Learned estimates of DFT results for materials that may not exist (not first-principles results).

Pd2Y2Si (space group No. 71) | ML-r2SCAN | reflectivity for light of wavelength 550 nm 53.6 %
TeIn5 (space group Cmmm) | ML-r2SCAN | reflectivity for light of wavelength 550 nm 75.8 %
Ba2SrZn6B3Rh6 (space group P1) | ML-r2SCAN | reflectivity for light of wavelength 550 nm 49.0 %
YNi2Te (space group P4/mmm) | ML-r2SCAN | reflectivity for light of wavelength 550 nm 48.0 %
Au7Ag4Pt (space group No. 2) | ML-r2SCAN+rVV10 | reflectivity for light of wavelength 550 nm 62.2 %
Co2Ru3Nb3 (space group No. 47) | ML-r2SCAN | reflectivity for light of wavelength 550 nm 61.0 %
La2Re3Ag7 (space group Pcca) | ML-r2SCAN | reflectivity for light of wavelength 550 nm 57.1 %
Sn3Ni2Mg3 (space group No. 63) | ML-r2SCAN | reflectivity for light of wavelength 550 nm 53.9 %
ScSbS3 (space group No. 139) | ML-r2SCAN+rVV10 | reflectivity for light of wavelength 550 nm 34.6 %
Al2Hf6Y (space group No. 123) | ML-r2SCAN | reflectivity for light of wavelength 550 nm 54.1 %
V2BaSb2 (space group No. 6) | ML-r2SCAN | reflectivity for light of wavelength 550 nm 38.6 %
AgCaIr2 (space group No. 139) | ML-r2SCAN | reflectivity for light of wavelength 550 nm 55.4 %
Pt3PdBa2Ge4 (space group No. 115) | ML-r2SCAN | reflectivity for light of wavelength 550 nm 57.7 %
Ti2CuRu (space group No. 67) | ML-r2SCAN | reflectivity for light of wavelength 550 nm 52.5 %
Fe2Ru (space group No. 194) | ML-r2SCAN | reflectivity for light of wavelength 550 nm 63.4 %
AgTe (space group P63/mmc) | ML-r2SCAN | reflectivity for light of wavelength 550 nm 41.2 %
YTi2NiAu2Al3 (space group Amm2) | ML-r2SCAN | reflectivity for light of wavelength 550 nm 51.6 %
Mo5Ti4Sc (space group No. 123) | ML-r2SCAN | reflectivity for light of wavelength 550 nm 53.1 %
AlGaMg (space group No. 107) | ML-r2SCAN | reflectivity for light of wavelength 550 nm 85.5 %
Rh5Pd4Ba2 (space group No. 69) | ML-r2SCAN | reflectivity for light of wavelength 550 nm 61.0 %
ZnMg2 (space group No. 62) | ML-r2SCAN | reflectivity for light of wavelength 550 nm 85.1 %
Zn2Y2Sb3 (space group No. 63) | ML-r2SCAN | reflectivity for light of wavelength 550 nm 49.8 %
ZrHf4N4 (space group No. 87) | ML-r2SCAN | reflectivity for light of wavelength 550 nm 63.3 %
Ti5Ga (space group Cmmm) | ML-r2SCAN | reflectivity for light of wavelength 550 nm 53.5 %